Neural-network predictions for real and hypothetical materials:

Si₀.₆Ho₀.₄N₁.₂/monolayer WSe₂ / ML-r2SCAN with hybrid band edges (remark: a learned potential made the glass; this method failed a lab check; 4f levels left out) / CBM of Si₀.₆Ho₀.₄N₁.₂ relative to WSe₂: 1.3 eV
Zr₀.₇Sc₀.₃O₁.₁₃N₀.₄₈/4H-SiC / ML-r2SCAN with hybrid band edges (remark: a learned potential made the glass; this method failed a lab check) / CBM of Zr₀.₇Sc₀.₃O₁.₁₃N₀.₄₈ relative to 4H-SiC: -0.3 eV
Be₀.₆La₀.₄Se₁.₀₃N₀.₁₁/InGaAs₂ / ML-r2SCAN with hybrid band edges (remark: a learned potential made the glass; this method failed a lab check) / CBM of Be₀.₆La₀.₄Se₁.₀₃N₀.₁₁ relative to InGaAs₂: 2.1 eV
Tb₀.₇Zr₀.₃O₁.₆₅/3C-SiC / ML-r2SCAN with hybrid band edges (remark: a learned potential made the glass; this method failed a lab check; 4f levels left out) / CBM of Tb₀.₇Zr₀.₃O₁.₆₅ relative to 3C-SiC: 2.7 eV
Zr₀.₉Zn₀.₁O₁.₆₃N₀.₁₈/GaN / ML-r2SCAN with hybrid band edges (remark: a learned potential made the glass; this method failed a lab check) / CBM of Zr₀.₉Zn₀.₁O₁.₆₃N₀.₁₈ relative to GaN: 1.1 eV
Tb₂O₃/InAlAs₂ / ML-r2SCAN with hybrid band edges (remark: a learned potential made the glass; this method failed a lab check; 4f levels left out) / CBM of Tb₂O₃ relative to InAlAs₂: 1.5 eV
Sc₀.₇Y₀.₃O₁.₅/GaN / ML-r2SCAN with hybrid band edges (remark: a learned potential made the glass; this method failed a lab check) / CBM of Sc₀.₇Y₀.₃O₁.₅ relative to GaN: 1.6 eV
Sc₀.₅Zn₀.₅O₀.₉₁N₀.₂₃/4H-SiC / ML-r2SCAN with hybrid band edges (remark: a learned potential made the glass; this method failed a lab check) / CBM of Sc₀.₅Zn₀.₅O₀.₉₁N₀.₂₃ relative to 4H-SiC: -0.6 eV